ML-HSE06 with spin–orbit coupling predicts that Si0.40625Ge0.59375/Si0.46875Ge0.53125 on Si0.75Ge0.25(001) (remark: this method failed a lab check) has a valence band discontinuity ΔE_v (positive if higher in Si0.40625Ge0.59375) of 0.07 eV.
ML-r²SCAN predicts that a (011) slab of LiCu3BeGe2S7 [P1] has a γ_surf of 0.50 J/m^2.
ML-r²SCAN predicts that ZrNbSi4Ge4P2 [I4mm] has a rigidity modulus of 90 GPa.
ML-r2SCAN+rVV10 with HSE06 band edges gives As (01-12)/ML GaTe (remark: this method failed a lab check) an n-type barrier height of 0.82 eV.
ML-r²SCAN predicts that a (110) slab of Sc2HfNbIr4 [I4/mmm] has a r²SCAN ΔE_ads(O) of -2.01 eV.
ML-r²SCAN gives BaMg2InAg2Pd5 [Pbam] a bulk elastic modulus of 82 GPa.
ML-r²SCAN predicts that Zn6InGa12 [R-3m] has an unscreened plasma frequency of 5.97 eV.
ML-r2SCAN+D3 gives Si27As73 glass (remark: a learned potential made the glass) a predicted bandgap energy with band tails omitted of 1.52 eV.
ML-RPBE predicts that the (0001) surface of AgTb12B6O6N6 [P-62m] has a hydrogen adsorption energy calculated with the RPBE functional of -0.52 eV.
ML-r2SCAN+rVV10 with HSE06 band edges predicts that a FeAl6 (001) (Cmcm) contact on RbLaS2 (10-14) (R-3m) (remark: this method failed a lab check) has an n-type barrier height of 0.67 eV.
ML-r²SCAN gives the a-HfO2–IrLu interface, with 7 O/nm² at the interface (remark: a learned potential made the glass) an unrelaxed W_ad of 4.00 J/m^2.
ML-r²SCAN predicts that Cs2Hg2Te2S [C2/m] has a bulk elastic modulus of 16.5 GPa.
ML-r2SCAN+rVV10 predicts that the PbF4 bilayer (remark: this method failed a lab check) has an interfacial work of separation of 0.437 J/m^2.
ML-r²SCAN predicts that Si in dilute solid solution in Sn [I41/amd] has a ΔH_sol (elemental solute reference) of 0.95 eV.
ML-r²SCAN predicts that 83.7HfO2·16.3Y2O3 glass (remark: a learned potential made the glass) has a low-frequency dielectric constant of 19.3.
ML-r²SCAN predicts that a (210) slab of InGa3P4 [Pmn21] has an E_vac − E_VBM of 5.50 eV.